Properties predicted by machine learning for possibly hypothetical materials (not first-principles results)

amorphous Na0.09Sb0.46Se0.45 was studied in ML-r2SCAN+rVV10 (remark: a learned potential made the glass), where its density equals 5.3 g/cm³.

Co0.85Ta0.05B0.1 glass was studied in ML-r2SCAN meta-GGA (remark: a learned potential made the glass), where its density equals 9.4 g/cm³.

amorphous scandium zirconium hafnium oxynitride (Zr/(Sc+Zr+Hf) = 0.38, Hf/(Sc+Zr+Hf) = 0.23, N/(N+O) = 0.27) was studied in ML-r2SCAN+rVV10 (remark: a learned potential made the glass), where its density equals 6.0 g/cm³.

Within ML-r2SCAN+rVV10, amorphous Zn0.05Ge0.31Se0.64 (remark: a learned potential made the glass) is found to have a density of 4.3 g/cm³.

amorphous Ga13As5Ge2Te80 was studied in ML-r2SCAN+rVV10 (remark: a learned potential made the glass), where its density equals 5.5 g/cm³.

Fe0.76B0.19P0.05 glass was studied in ML-r2SCAN meta-GGA (remark: a learned potential made the glass), where its density equals 7.2 g/cm³.

Within ML-r2SCAN+rVV10, amorphous Y13S87 (remark: a learned potential made the glass) is found to have a density of 2.6 g/cm³.

Within ML-r2SCAN meta-GGA, amorphous Ni33Co34Si19B14 (remark: a learned potential made the glass) is found to have a density of 7.6 g/cm³.

Within ML-r2SCAN+rVV10, amorphous Ga0.44Si0.32Zr0.24O1.78 (remark: a learned potential made the glass) is found to have a density of 4.1 g/cm³.

amorphous Ge0.05As0.16Te0.79 was studied in ML-r2SCAN+rVV10 (remark: a learned potential made the glass), where its density equals 5.5 g/cm³.

amorphous Zr0.74Y0.11Bi0.1Nb0.05O1.92 was studied in ML-r2SCAN+rVV10 (remark: a learned potential made the glass), where its density equals 5.8 g/cm³.

Within ML-r2SCAN+rVV10, amorphous La0.05As0.03Se0.92 (remark: a learned potential made the glass) is found to have a density of 4.4 g/cm³.

Within ML-r2SCAN+rVV10, a-Hf0.51W0.32Ba0.17Ox (remark: a learned potential made the glass) is found to have a density of 7.2 g/cm³.

Within ML-r2SCAN+rVV10, amorphous Zn0.6Y0.4O1.2 (remark: a learned potential made the glass) is found to have a density of 5.4 g/cm³.

amorphous Zn0.45Ga0.28Al0.27O1.28 was studied in ML-r2SCAN+rVV10 (remark: a learned potential made the glass), where its density equals 4.7 g/cm³.

Fe0.68Ni0.09Si0.23 glass was studied in ML-r2SCAN meta-GGA (remark: a learned potential made the glass), where its density equals 7.0 g/cm³.

amorphous W–Se (25 at.% W and 75 at.% Se) was studied in ML-r2SCAN+rVV10 (remark: a learned potential made the glass), where its density equals 6.1 g/cm³.

amorphous Ti0.6Nb0.4O2.2 was studied in ML-r2SCAN+rVV10 (remark: a learned potential made the glass), where its density equals 4.2 g/cm³.

amorphous magnesium yttrium oxynitride (Y/(Mg+Y) = 0.48, N/(N+O) = 0.3) was studied in ML-r2SCAN+rVV10 (remark: a learned potential made the glass), where its density equals 4.2 g/cm³.

amorphous Sn34B34Al32 oxide was studied in ML-r2SCAN+rVV10 (remark: a learned potential made the glass), where its density equals 4.3 g/cm³.

amorphous Ge89Ti11 oxynitride with 37% N was studied in ML-r2SCAN+rVV10 (remark: a learned potential made the glass), where its density equals 4.3 g/cm³.

Within ML-r2SCAN+rVV10, amorphous Ta55Al28La17 oxide (remark: a learned potential made the glass) is found to have a density of 6.6 g/cm³.

amorphous Ni57P32Y11 was studied in ML-r2SCAN meta-GGA (remark: a learned potential made the glass), where its density equals 6.7 g/cm³.

amorphous Ga0.5Zn0.37Sn0.13O1.38 was studied in ML-r2SCAN+rVV10 (remark: a learned potential made the glass), where its density equals 5.6 g/cm³.